At the ML-DFT (r2SCAN) level, Zr16TaTi7Rh16 (space group I4/mmm) shows a compression modulus of 164 GPa.